However they are worded, all statements below give machine-learned estimates of the named method's results, not calculations or measurements. Some random noise has been added.

In the surrogate HSE06 description of interstitial Zn and Re at a site normally held by B side by side in BN (P63/mmc), the neutral-state binding energy is 3.4 eV.
What does surrogate r2SCAN give for the solute segregation energy (energy with the dopant at its preferred interface site less that with it in the semiconductor) of the Ag_i defect placed at the ZrSi2-on-Ge(111) interface (remark: an idealized interface)? -2.0 eV.
Surrogate r2SCAN | interstitial N at the buried interface of ReSi (relaxed from COD 4124670)-covered Si(111) (remark: an idealized interface) | best-site segregation energy (interface minus semiconductor interior) | -1.83 eV
Entry for NiAl(110) deposited over 5.5 atoms of B per square nanometre on LiAlO2(100) (γ-LiAlO2 structure) (remark: this method failed a lab check: a work of adhesion's change between two substrates): surrogate r2SCAN+rVV10 work of separation (relaxed separated slabs minus the joined interface, per unit area, with the impurity on its preferred side) = 0.5 J/m2.
[surrogate r2SCAN] The work of adhesion (energy per area to part the interface into relaxed surfaces, leaving the impurity where the energy is lower) for TiAl(101)/anti-CdI2-type Ta2C(01-12) with C at 0.62 monolayer coverage between film and substrate (remark: not checked against measurements) is 3.29 J/m².
For the Nb interstitial held at the vacancy-centred Ga2V cluster in germanium, the interstitial binding energy (relative to the existing neutral cluster and a distant neutral interstitial, positive if bound) at the surrogate HSE06 level of theory is 2.83 eV.
The surrogate r2SCAN value of the dopant segregation energy (best interface site relative to the semiconductor interior, negative if the interface is preferred) for interstitial N at the BaGe/Si(001) interface (remark: an idealized interface) is about -2.8 eV.
The surrogate HSE06 number for the binding energy (separated minus paired, all defects neutral) of the first-neighbour pair formed by an extra Fe atom between lattice sites and the H-on-Si substitution in SiGe, ordered as zinc blende (the real alloy is random) is about 3.3 eV.
We report the surrogate HSE06 pair binding energy for a defect pair in GeO2 (P3121) with Bi on the O sublattice next to the Co_i defect (remark: all defects neutral) as 2.97 eV.
Surrogate r2SCAN+rVV10 separation energy per unit area (after relaxation, impurity kept on the side that minimizes the energy) for a film of Ru(0001) on SrF2(110) (fluorite structure) with N at 1/4 monolayer coverage at the interface (remark: this method failed a lab check: a work of adhesion's change between two substrates): 0.51 J/m2.
If you need the relaxed separation work (lower of the values for leaving the impurity on the film or on the substrate) for a layer of Rh(001) on a substrate of polar orthorhombic hafnia-type ZrO2(100) with N at 1/2 monolayer coverage sandwiched between them (remark: not checked against measurements), surrogate r2SCAN gives 0.50 J/m².
The interfacial segregation energy that surrogate r2SCAN assigns to substitutional Sb where Na meets SiGe(001) (remark: an idealized interface) is -0.9 eV.
This section concerns Cr substituting for Si next to Mg occupying one Ge site in SiGe, ordered as zinc blende (the real alloy is random), whose association energy (energy released on pairing, with all species neutral) in surrogate HSE06 is 1.6 eV.
Surrogate r2SCAN+rVV10 puts the interfacial work of separation (both surfaces relaxed, impurity retained by the one that binds it more strongly) for a film of Cd(0001) on BaWO4(001) (scheelite structure) with 11.9 atoms/nm² of P at the interface (remark: this method failed a lab check: a work of adhesion's change between two substrates) at about 0.4 J/m².
The segregation energy (best interface site versus semiconductor bulk, negative values favour pile-up) that surrogate r2SCAN assigns to the Zn-on-Si substitution placed at the PtGe2-on-Si(001) interface (remark: an idealized interface) is -1.9 eV.
